# Approximate values from a learned model

ML-r2SCAN+rVV10 with HSE06 band edges run on monoclinic Al2O3(100) on a zircon-type HfSiO4(110) substrate finished: valence band offset of Al2O3 with respect to HfSiO4 = 1.45 eV
ML-DFT-r2SCAN run on orthorhombic LaPrFeN2 (space group No. 62) (remark: 4f levels left out) finished: predicted VBM–CBM gap = 0.00 eV
ML-r2SCAN with HSE06 band edges run on monoclinic Ca3Ga2P4 (space group No. 15), antisite Ga on the Ca sublattice (remark: further charges may be stable) finished: transition level ε(0/1−) measured from the VBM = 0.61 eV
ML-DFT-HSE06 run on Sb7Te2PtS10 (space group P42/mmc) finished: predicted VBM–CBM gap = 0.00 eV